Machine-learning estimates, not calculations

## I4/mmm TiAl3(101) on I4/mcm Mo5Si3(101)
ML-estimated r²SCAN+rVV10 results
work of separation: 3.52 J/m²

## cubic HfRu(111) covered by tetragonal WSi2(101)
ML-estimated r²SCAN+rVV10 results
work of separation: 4.47 J/m²

## rhombohedral NaBiO3(0001) covered by hexagonal BeO(0001)A
ML-estimated r²SCAN+rVV10 results
work of separation: 1.49 J/m²

## P63/mmc Ti2GaC(0001) on Fm-3m SnTe(111)
ML-estimated r²SCAN+rVV10 results
remark: this method failed a lab check: work of separation
work of separation: 2.98 J/m²

## NiAl(110) coating on LiGaO2(010) (β-NaFeO2 structure)
ML-estimated r²SCAN+rVV10 results
remark: this method failed a lab check: a work of adhesion's change between two substrates
work of separation: 1.56 J/m²

## bcc W(110) covered by hexagonal Dy(10-11)
ML-estimated r²SCAN+rVV10 results
work of separation: 3.58 J/m²

## rhombohedral Ti5Al2C3(0001) covered by B2 VTc(100)
ML-estimated r²SCAN+rVV10 results
work of separation: 4.86 J/m²

## cubic CoSi2(110) covered by monoclinic Nb6C5(11-1)
ML-estimated r²SCAN+rVV10 results
work of separation: 3.43 J/m²

## PbFCl-type NdOCl(001) covered by bcc Nb(110)
ML-estimated r²SCAN+rVV10 results
remark: this method failed a lab check: work of separation
work of separation: 0.81 J/m²

## Cmcm YGe(001) on R-3m CaGa2As2(10-14)
ML-estimated r²SCAN+rVV10 results
remark: this method failed a lab check: work of separation
work of separation: 1.18 J/m²

## cubic Ge(100) covered by fcc Th(100)
ML-estimated r²SCAN+rVV10 results
remark: this method failed a lab check: work of separation
work of separation: 2.68 J/m²

## orthorhombic PdSe2(001) covered by TaN(11-20) (P-62m)
ML-estimated r²SCAN+rVV10 results
remark: this method failed a lab check: work of separation
work of separation: 0.49 J/m²